Machine-learning estimates, not calculations

## m-HfO2, In replacing a Hf atom next to an extra, interstitial O atom
estimated HSE06 results
binding energy (positive if they attract) (Fermi level at the host's own trapped hole's level): 0.45 eV

## HfZrO4 (space group Pc), C replacing an O atom next to a Se_O substitution, an ordered alloy
ML-predicted HSE06 results
stabilization energy of the pair in C_O(+6) + Se_O(+2) → C_O–Se_O(+8): -0.62 eV

## 3C-SiC, V_C defect with the W-on-C substitution as its nearest neighbour
ML-HSE06 results
fixed-charge binding energy (q = +4): -0.93 eV